Provenance: each value below was estimated by a machine-learned model emulating the named method, and none was calculated or measured. Some random noise has been added.

In the ML-estimated HSE description of a Cu substitutional adjacent to a Mn substitutional in diamond cubic Si, the binding energy E_b for neutral defects (> 0 is attractive) is 0.84 eV.
For a system consisting of a complex of interstitial W and a vanadium atom occupying a Be lattice site in wurtzite BeO, the ML-estimated HSE pair binding energy (neutral defects, energy released on pairing) is about 1.73 eV.
Entry for the Ti_i defect at the interface that Si(111) forms with TiGe₂ (C54) (remark: an idealized interface): ML-estimated r²SCAN minimum segregation energy (interface minus semiconductor interior, at the most favourable site) = -1.06 eV.
For the minimum segregation energy (interface minus semiconductor interior, at the most favourable site) for one oxygen atom in an interstitial position at the buried interface of Al₀.₆Hf₀.₄O₁.₇-covered SiGe(001) (remark: an idealized interface; a learned potential made the glass), the ML-estimated r²SCAN value is -0.1 eV.
With the ML-estimated r2SCAN+rVV10 functional, the work of separation (relaxed, with the impurity staying on whichever surface gives the lower energy) for LaScO₃(001) (orthorhombic perovskite type) coated with RuAl(110), with hydrogen at a dose of 7.5e14 cm^-2 at the boundary (remark: this method failed a lab check: a work of adhesion's change between two substrates) works out to 1.33 J/m^2.
